crystal & space group & functional & result \\
\hline
Ga2GeS & I-42d & ML-r²SCAN shifted to the HSE06 gap & refractive index at 589 nm (along c) 4.02 \\
Mn$_{2}$Zn$_{6}$Cr$_{4}$Ag$_{10}$Pt$_{5}$ & C2/m, No. 12 & ML-DFT-r2SCAN & largest spin moment within a sphere 4.01 μB \\